Machine-learning estimates, not calculations

When carbon replacing a hafnium atom paired with a Lu_Hf substitution in monoclinic HfO2 (P21/c) is calculated with ML-predicted HSE06 (remark: shallow levels aren't counted), the ε(+1/0) referenced to the valence band edge is 0.71 eV.

When interstitial lithium beside substitutional tin on the gallium sublattice in wurtzite GaN (P63mc) is calculated with ML-estimated HSE06 (remark: shallow levels aren't counted), the ε(+2/0) above the valence band maximum is 3.04 eV.

When interstitial O beside Ag substituting for Si in silicon is calculated with surrogate HSE06 (remark: shallow levels aren't counted), the transition level above valence band (0/-1) is 0.79 eV.

We ran ML-predicted HSE06 on Cl on O's site next to interstitial N in m-ZrO2 (remark: shallow levels aren't counted) and found that its 0/-1 thermodynamic level (from VBM) is 3.33 eV.

We ran surrogate HSE06 on a nearest-neighbor pair of interstitial F and Al substituting for C in 4H-SiC (remark: shallow levels aren't counted) and found that its thermodynamic charge transition level (+1/0) from the valence band is 1.29 eV.

We ran ML-estimated HSE06 on the Cd_Mg-P_O pair in MgO (Fm-3m) (remark: shallow levels aren't counted) and found that its energy of the 0/-1 transition above the valence band top is 2.85 eV.

We ran ML-estimated HSE06 on an Al_C substitution next to Te at a C site in diamond (C) (remark: shallow levels aren't counted) and found that its +1/0 ionization level above the VBM is 4.21 eV.

When the N_O-Fe_i pair in β-Ga2O3 is calculated with ML-HSE06 (remark: shallow levels aren't counted), the transition level above valence band (+1/0) is 2.77 eV.